Properties predicted by machine learning for possibly hypothetical materials:

With ML-r2SCAN+U and HSE06, we obtain for CuSiF6 (P-1) an ε_s of 4.91.
Calculations on B₃Ga₁₈La₆N₃Zn₄ (P4/mmm, no. 123) with ML-PBEsol+SOC yield a bulk resistivity at room temperature of 44.2 micro-ohm cm.
Calculations on Tl₃Ba in contact with a-SiO₂ with ML-r²SCAN (remark: a learned potential made the glass) yield a work of separation W_sep without relaxation of 1.15 J/m².
Calculations on tetragonal Sr₂Nb₅O₉(001) grown on tetragonal Zn₃P₂(001) with ML-r2SCAN+rVV10 (remark: this method failed a lab check) yield a work of separation per unit area of 1.03 J/m².
Calculations on the gallium bismuth boride Ga₅Bi₃B₂ (I4̄3m, no. 217) with ML-r²SCAN yield a bulk resistivity at room temperature of 43.5 micro-ohm cm.
With ML-r²SCAN, we obtain for the (O_Bi + Bi_O) defect complex in bismuth oxide Bi₃O₅ (P1̄, no. 2) (charge: 0) a formation energy of a pair of neighbouring anti-site defects of 4.36 eV.
With ML-r²SCAN, we obtain for Cd in contact with a-Al₂O₃, with 2 interfacial O atoms per nm² (remark: a learned potential made the glass) a work of separation W_sep without relaxation of 1.94 J/m².
With ML-r²SCAN, we obtain for CrCdB (Fddd) a predicted bandgap energy of 0.00 eV.
Calculations on oxygen interstitial migration in nickel rhodite (Fd3̄m, no. 227) (path: the easiest) with ML-r2SCAN on a learned potential's paths yield a migration barrier of 0.70 eV.
With ML-r2SCAN+rVV10 with HSE06 band edges, we obtain for an α-Al(111)/rhombohedral AlF₃(0001) stack (remark: this method failed a lab check) a Schottky barrier Φ_n of 2.90 eV.
With ML-r²SCAN, we obtain for the gold indium germanide Au₄In₂Ge₅ (C2/m, no. 12) a plasma energy ħω_p of 4.51 eV.
With ML-HSE, we obtain for Ca2CrTaO6 (I4/m) an ion-clamped dielectric constant of 4.38.
Calculations on AgNd₄O₂₂Ru₄Sb₃ (Fdd2, no. 43) with ML-HSE (remark: 4f levels left out) yield a predicted bandgap energy of 1.65 eV.
Calculations on a selenium-on-barium antisite defect (SeBa) in cadmium barium selenide CdBaSe₂ (P4̄m2, no. 115) with ML-DD-RSH-CAM (remark: further charges may be stable) yield a (1+/0) donor level above the valence band of 0.72 eV.
With ML-r²SCAN, we obtain for the a-SiO₂/a-HfO₂ heterostructure with a ternary oxide interlayer of 75 cation% Li and 25 cation% Bi (remark: a learned potential made the glass; this method failed a lab check; the HfO2 is largely crystalline) a threshold voltage shift of -1.014 V.
With ML-DD-r2SCANH with spin-orbit coupling, we obtain for Ba₂NO₃Pa (Immm, no. 71) a predicted bandgap energy of 3.24 eV.
Calculations on the hafnium titanium nitride HfTi₂N₂ (P1, no. 1) with ML-r²SCAN yield a predicted bandgap energy of 0.00 eV.
With ML-r2SCAN, quasi-harmonic to first order, we obtain for intermetallic MgPd₃Ga₂ (Pmc2₁, no. 26) a direction-averaged linear expansion coefficient α_L(300 K) computed with the r2SCAN functional of 14.9 ppm/K.
Calculations on the (0 1 1) surface of GeHf₂Si (P2₁/m, no. 11) with ML-r²SCAN yield a WF of 4.06 eV.
Calculations on SrCaSF2 (P1) with ML-r²SCAN yield a hole effective mass m_h* of 2.88 m0.
With ML-r²SCAN, we obtain for GaTiAsO6 (P42nm) an ion-clamped dielectric constant of 5.07.
Calculations on the (101̄4) surface of I₃InO₃ (R3̄, no. 148) with ML-r2SCAN+rVV10 yield an ionization potential of 6.10 eV.
With ML-r2SCAN on a learned potential's paths, we obtain for magnesium diffusion via vacancies in intermetallic MgCuGa₂ (P2₁/c, no. 14) (path: the easiest) a migration barrier of 1.20 eV.
Calculations on the CdSe/In₀.₅Al₀.₅As₀.₇₅Sb₀.₂₅ interface on In₀.₈₇₅Al₀.₁₂₅As(110) with ML-HSE06+SOC (remark: this method failed a lab check) yield a ΔE_v (CdSe relative to In₀.₅Al₀.₅As₀.₇₅Sb₀.₂₅) of -0.87 eV.
With ML-r²SCAN, we obtain for TiW2Au6 (R-3m) a bulk modulus B of 181 GPa.
With ML-r²SCAN, we obtain for NaYHgTe3 (Cmcm) a bulk modulus B of 23.1 GPa.
Calculations on the (5 1 0) surface of intermetallic Y₃Rh₂Ru₂ (C2/c, no. 15) with ML-r²SCAN yield a WF of 3.60 eV.
Calculations on Cu(111) on top of Zr-terminated orthorhombic perovskite-structured SrZrO₃(101) with ML-r2SCAN+rVV10 with HSE06 band edges yield a Schottky barrier Φ_n of 2.07 eV.
With ML-r2SCAN+rVV10, we obtain for Rb2RuCl5F (P3) a shear modulus of 8.1 GPa.
Calculations on intermetallic Ti₁₂InSnBi₂ (Pm3̄, no. 200) with ML-r²SCAN yield a bulk modulus B of 107 GPa.
Calculations on BiNb on amorphous SiO2 with ML-r²SCAN (remark: a learned potential made the glass) yield a work of separation W_sep without relaxation of 0.04 J/m².
Calculations on Ca₅MgPrRhS₉ (Fmmm, no. 69) (temperature: 300) with ML-r2SCAN+rVV10 yield an isotopically pure average lattice thermal conductivity at room temperature (r2SCAN, BTE) of 3.3 W/(m·K).